Machine-learning estimates, not calculations

surrogate HSE06 run on zinc-blende InP, Mg substituting for In directly beside the Li interstitial finished: binding energy with pair and constituents neutral = 1.73 eV
ML-estimated HSE06 run on θ-Al2O3 (C2/m), complex of a beryllium interstitial and a Li_i interstitial finished: binding energy of the +3 complex = -0.89 eV
ML-estimated HSE06 run on monoclinic HfO2 (P21/c), complex of a N_O substitution and substitutional N on the O sublattice (remark: shallow levels aren't counted) finished: +4/+3 level below the conduction band minimum = 4.41 eV
ML-predicted HSE06 run on 4H-SiC (P63mc), tin atom occupying a carbon site next to the silicon vacancy finished: binding energy (positive if they attract) (Sn_C(+1) + v_Si(0) → Sn_C–v_Si(+1)) = 4.69 eV
ML-predicted HSE06 run on quartz-type GeO2, Lu on Ge's site next to Sn on Ge's site finished: binding energy at E_F = the host's own trapped hole's level = 0.29 eV
ML-predicted HSE06 run on beta-Si3N4 (P63/m), As on N's site next to P on Si's site finished: binding energy of the complex formed via As_N(0) + P_Si(-1) → As_N–P_Si(-1) = 1.73 eV
surrogate HSE06 run on wurtzite ZnO (P63mc), nearest-neighbour pair of a single Cu atom replacing Zn and a single Fe interstitial finished: charge-conserving binding energy for Cu_Zn(0) + Fe_i(+2) → Cu_Zn–Fe_i(+2) = 0.57 eV
estimated HSE06 run on alpha-quartz SiO2 (P3221), one B atom in place of a host Si atom and the Li-on-Si substitution side by side finished: binding energy of the pair in charge state -4 = -2.13 eV
ML-estimated HSE06 run on BN (F-43m), 1NN complex of the Ti-on-B substitution with Sc on the B sublattice (remark: shallow levels aren't counted) finished: transition level above valence band (+1/0) = 3.71 eV
ML-predicted HSE06 run on zircon, ZrSiO4, one F atom in place of a host O atom immediately neighbouring substitutional Li on the Zr site (remark: shallow levels aren't counted) finished: energy of the +2/+1 transition above the valence band top = 0.06 eV
ML-estimated HSE06 run on monoclinic ZrO2, Ca in place of one Zr atom next to a P atom occupying an O site finished: binding energy (positive if they attract) (Ca_Zr(-2) + P_O(+5) → Ca_Zr–P_O(+3)) = 2.77 eV
ML-predicted HSE06 run on diamond (C), S-on-C substitution immediately neighbouring an extra Na atom between lattice sites (remark: shallow levels aren't counted) finished: charge transition level (+1/0) below the conduction band minimum = 1.71 eV